README: all listed values are machine-learned estimates of what the stated method would give and should not be cited as calculations or measurements. Some random noise has been added.

The ML-estimated hybrid DFT (HSE06) functional places the neutral-interstitial binding energy for one C atom in an interstitial position bound to a dopant-vacancy complex of composition Al2V in diamond cubic elemental silicon at 5.7 eV.
System: an overlayer of TiN (001) on Mo5Si3 (101) with 6.7e14 S atoms per square centimetre at the buried interface (remark: not checked against measurements); functional: ML-estimated DFT (r2SCAN); impurity-modified work of separation: 0.62 J m⁻².
Density functional theory with ML-estimated hybrid DFT (HSE06) puts the complex binding energy (neutral defects, isolated defects minus complex) for substitutional Ti next to a Pd interstitial (Ti<sub>Ge</sub>–Pd<sub>i</sub>) in germanium at about 1.22 eV.
At the ML-estimated hybrid DFT (HSE06) level, the interstitial binding energy (relative to the existing neutral cluster and a distant neutral interstitial, positive if bound) for an extra O atom between lattice sites held at a cluster of one C substituted next to a vacancy in α-Ge is 1.50 eV.
The value we adopt for the ML-estimated hybrid DFT (HSE06) binding energy (positive if they attract) (between neutral defects) of interstitial B next to interstitial Fe in zinc-blende SiGe (F-43m, an ordered alloy) is 2.43 eV.
Based on ML-estimated hybrid DFT (HSE06), the binding energy for neutral pair from neutral constituents (energy cost of separating the pair) for the (Ru_Si + Zr_Ge) complex in zinc-blende Si0.5Ge0.5 (F-43m, #216, chemically ordered alloy) is estimated at 1.57 eV.
If you need the pairing energy (neutral defects, energy cost of separating the pair) for the V(Ge)–Be(Ge) pair in Ge, ML-estimated hybrid DFT (HSE06) gives about 0.5 eV.
The short answer is that the ML-estimated r²SCAN+rVV10 relaxed separation work (lower of the values for leaving the impurity on the film or on the substrate) for the Re (0001)/PdSi (011) stack with Al at 5.7 atoms per nm² between the layers (remark: this method has passed no lab check, and failed one on pairs that react) is 3.7 J m⁻².
Modelling the interface between Co (0001) and YOF (0001) containing F at a coverage of 0.57 ML (remark: not checked against measurements) with ML-estimated DFT (r2SCAN), one finds that the relaxed separation work (lower of the values for leaving the impurity on the film or on the substrate) is 0.3 J m⁻².
